# Approximate values from a learned model

With ML-DFT-r2SCAN, we obtain for Ru at infinite dilution in face-centered cubic palladium a heat of solution from its element of 0.5 eV.
With ML-DFT-r2SCAN, we obtain for SnMg3Pd2 (P6/mmm) a plasma frequency of 5.6 eV.
Calculations on C6H5AgN2O2S (P21/c) with ML-DFT-r2SCAN yield a mean lattice thermal conductivity with one isotope of each element at 300 K by the Boltzmann equation in r2SCAN of 1.0 W/(m K).
Calculations on Ta2C (01-11) on Sb2S3 (100) with ML-r²SCAN+rVV10 (remark: this method failed a lab check) yield a work of separation of 2.0 J/m².
Calculations on nitrogen substituting for sulfur in barium sulfide (BaS) (#225) with ML-DD-RSH-CAM (remark: further charges may be stable) yield a transition level above valence band (0/-1) of 2.8 eV.
With ML-RPBE, we obtain for Ca2LaMg4Al7Pt2(1 1 0) surface (#139) an adsorption energy of S by RPBE of -2.4 eV.
Calculations on Mg and Sn on each other's sites in MgSnO3 (R-3) (charge: 0) with ML-DFT-r2SCAN yield an energy to exchange two nearby atoms of 1.3 eV.
With ML-DFT-HSE06, we obtain for H13Zn4N7 (#144) a predicted band gap of 3.8 eV.
Calculations on Mg4NiPd (P4/mmm) with ML-DFT-r2SCAN yield a formation energy of -0.3 eV per atom.
Calculations on YCrO4F (C2/m) with ML-r²SCAN+U yield a hole mass of 6 m_e.
Calculations on GaZr2SbO8(1 1 0) surface (#121) with ML-DFT-r2SCAN yield a surface energy of 1.4 J/m².
Calculations on AlGaSb2 (110) covered by ErAs with ML-DFT-r2SCAN yield an interface energy of 0.7 J/m².